This document contains no calculations or measurements, only machine-learned estimates of what each named method would give. Some random noise has been added.

The value we adopt for the ML-estimated HSE06 defect-pair binding energy of a single Te atom replacing O and one Cu atom in an interstitial position side by side in θ-Al2O3 (remark: all defects neutral) is about 0.0 eV.
The ML-estimated HSE06 result for the association energy (energy released on pairing, with all species neutral) of an extra Ni atom between lattice sites in the first coordination shell of the Hf monovacancy in monoclinic HfO2 is about 7.7 eV.
Checked the ML-estimated HSE06 defect binding energy (pair and separate parts all uncharged, positive means bound) for a complex of O on the Sb sublattice and a single Fe interstitial at nearest-neighbour separation in zinc-blende GaSb and got 2.28 eV.
Within the ML-estimated HSE06 approximation, the binding energy (separated minus paired, all defects neutral) for GaAs (F-43m) with the Zn-on-Ga substitution sitting right next to the Li interstitial takes the value 1.9 eV.
In the ML-estimated HSE06 description of H substituting for O and Ni on the La sublattice side by side in hexagonal La2O3, the pair binding strength (energy by which the neutral pair lies below its separate neutral constituents) is about 0.7 eV.
Based on ML-estimated HSE06, the binding energy (cost of moving the two defects far apart, all species neutral) for the O vacancy next to a single F atom replacing O in fluorite CeO2 is estimated at 0.1 eV.
The ML-estimated HSE06 result for the pairwise binding energy of monolayer MoTe2 containing one Cr atom adsorbed on the sheet and the Al_Te substitutional defect as nearest neighbours (remark: all defects neutral) is 1.3 eV.
As for substitutional B on the Mg site as a nearest neighbour of Zn occupying one Mg site in rock-salt MgO, the neutral-pair binding energy with ML-estimated HSE06 comes out at 1.25 eV.
In the case of one H atom adsorbed on the sheet next to Ta occupying one Mo site in monolayer MoS2, the binding energy (cost of moving the two defects far apart, all species neutral) from ML-estimated HSE06 is 2.0 eV.
Applied to the first-neighbour pair formed by substitutional C on the S site and interstitial Ni in zinc-blende ZnS, ML-estimated HSE06 gives the pair dissociation energy (energy needed to split the neutral pair into isolated neutral defects) as about 3.90 eV.
The table lists the ML-estimated HSE06 defect-defect binding energy for the first-neighbour pair formed by an extra C atom between lattice sites and the Pt_i defect in C (remark: all defects neutral) as 6.1 eV.
Going by ML-estimated HSE06, the binding energy for substitutional C on the Zn site immediately neighbouring one F atom in an interstitial position in zinc-blende ZnS (remark: all defects neutral) should be 3.4 eV.
Turning to a single Na atom replacing La directly beside substitutional C on the O site in La2O3, the ML-estimated HSE06 neutral-pair binding energy (positive when the pair is more stable than its separate neutral parts) amounts to about 1.5 eV.
For the 1NN complex of the Sb-on-S substitution with Ag occupying one Zn site in ZnS (F-43m), ML-estimated HSE06 gives the pair stabilization energy (energy saved by combining two neutral defects into a neutral complex) as 1.2 eV.
The neutral binding energy (referenced to the two isolated neutral defects, positive if pairing is favoured) obtained with ML-estimated HSE06 for an added Ta atom on top of the layer next to the Hf_Mo substitutional defect in monolayer MoSe2 is 1.6 eV.
The association energy (energy released on pairing, with all species neutral) obtained with ML-estimated HSE06 for Br substituting for N and a single Te atom replacing N in adjacent positions in the Si3N4 lattice is 0.3 eV.
The defect-pair binding energy obtained with ML-estimated HSE06 for the Zn_i defect with substitutional Ge on the In site as its nearest neighbour in In2O3 (remark: all defects neutral) is -0.6 eV.
